Formula; Space group; Case; Theory; Remark; Result
MoVTe5; P2_1/m, No. 11; -; ML-HSE06; -; predicted band-gap energy 0.00 eV
P21/c Ca3WO6(001) on F-43m BeTe(100); -; -; ML-r2SCAN+rVV10 with HSE06 band edges; -; hole barrier from Ca3WO6 into BeTe -3.69 eV
a-As–Te–Se (30 at.% As, 40 at.% Te and 30 at.% Se); -; -; ML-r2SCAN+rVV10; a learned potential made the glass; formation energy relative to the pure elements 0.06 eV atom⁻¹
In0.5Ga0.5As/In0.25Ga0.75As0.6875Sb0.3125 on GaSb(001); -; -; ML-HSE06 with spin–orbit coupling; this method failed a lab check; electron barrier from In0.5Ga0.5As into In0.25Ga0.75As0.6875Sb0.3125 0.15 eV
MgLiCsS2; I-4m2, No. 119; Mg_Li; ML-r2SCAN+rVV10 with HSE06 band edges; further charges may be stable; (0/-1) thermodynamic transition level above the valence band edge 4.24 eV
In5Cd2Sc3SiO16; P222, No. 16; -; ML-r2SCAN, without spin-orbit coupling, over all directions; -; electron band mass 0.35 mₑ
InZr3C; Cmcm, No. 63; -; ML-r2SCAN; -; plasma frequency ωp 3.59 eV
Tl2Si2Se5; Cmcm, No. 63; -; ML-r2SCAN+rVV10; -; electron band mass 0.74 mₑ
KSmP2S6; P21; -; ML-r2SCANh; 4f levels left out; predicted band-gap energy 3.63 eV
Mg4GeP4Ir4Se20; F-43m, No. 216; Al_Ge, in the growth limit that most favours this defect; ML-r2SCAN+rVV10 with HSE06 band edges; further charges may be stable; formation energy (EF = Eg/2) 0.00 eV
TiNiNd2O6; P1, No. 1; -; ML-r2SCAN+U and HSE06; -; low-frequency dielectric constant 23.2
Ba3P2S7; P6_3, No. 173; -; ML-r2SCAN and r2SCAN+rVV10; -; low-frequency dielectric constant 8.8